Estimates from a network trained on simulations for possibly hypothetical materials (not simulated directly).

[ML-r2SCAN meta-GGA] crystalline NbZrC2 on amorphous ZrO2 with 2 O/nm² between them (remark: a learned potential made the glass): ideal work of separation with unrelaxed surfaces = 4.00 J/m^2
[ML-r²SCAN+rVV10 with HSE06 band edges] film of AlSb(100) on SiS2(010): valence band step from SiS2 to AlSb = 2.67 eV
[ML-r²SCAN+rVV10] double-layer SrHI (remark: this method failed a lab check): separation energy per unit area = 0.251 J/m^2
[ML-optB86b-vdW] O14 Sr15 [R-3m]: estimated E_g = 0.00 eV
[ML-r2SCAN meta-GGA] B3 Ti2 [Cmcm]: orientation-averaged linear expansion coefficient α(300 K) = 5.5 10⁻⁶/K
[ML-r2SCAN meta-GGA] Co1 Mg1 Sb1 [P4/nmm]: electron-phonon resistivity at 300 K = 32.0 μΩ-cm
[ML-r2SCAN meta-GGA] F8 Li1 Na3 O8 V4 [P1]: optical dielectric constant = 3.31
[ML-HSE06 hybrid DFT] a-Ga41Si11Sb16Se32 (at.%) (remark: a learned potential made the glass): estimated band gap (tail states excluded) = 1.84 eV